Rough figures, taken from calculations and perturbed at random.

Density functional theory with approximate r2SCAN meta-GGA puts the interfacial segregation energy relative to bulk GaP for interstitial Na at the GaP/Si(001) interface (0.84×10¹⁴ per cm²) at -0.2 eV.
We consider Te in place of As at the interface of Al0.25Ga0.75As on GaAs(001) (1.56×10¹⁴ per cm²), for which the approximate r2SCAN meta-GGA interfacial segregation energy relative to bulk GaAs is about 0.0 eV.
Based on approximate r2SCAN meta-GGA, the interfacial segregation energy relative to bulk In0.5Ga0.5As for the Si-on-Ga or Si-on-In substitutional defect at the interface of In0.5Ga0.5As on (001) InP (1.43×10¹⁴ per cm²) (remark: another sort of site lies lower) is estimated at 0.08 eV.
For Ga_Ge or Ga_Si at the interface between Si and the Si0.75Ge0.25(001) substrate (1.66×10¹⁴ per cm²) (remark: the alloy is an ordered stand-in), approximate HSE06 hybrid DFT gives the interfacial segregation energy relative to bulk Si0.75Ge0.25 as about -0.1 eV.
With the approximate r2SCAN meta-GGA functional, the interfacial segregation energy relative to bulk Si0.5Ge0.5 for substitutional P on Ge or Si sites at the Si0.5Ge0.5/Si(110) interface (1.19×10¹⁴ per cm²) (remark: the alloy is an ordered stand-in) works out to -0.07 eV.
With approximate r2SCAN meta-GGA, the interfacial segregation energy relative to bulk GaN for the Fe-on-Ga or Fe-on-In substitutional defect at the interface of In0.25Ga0.75N on (0001) GaN (2.85×10¹⁴ per cm²) (remark: a nearly equal site gives another shift) is about -0.11 eV.
If you need the interfacial segregation energy relative to bulk GaAs for substitutional C on the As site at the Al0.25Ga0.75As/GaAs(001) interface (1.56×10¹⁴ per cm²), approximate HSE06 hybrid DFT gives about -0.14 eV.
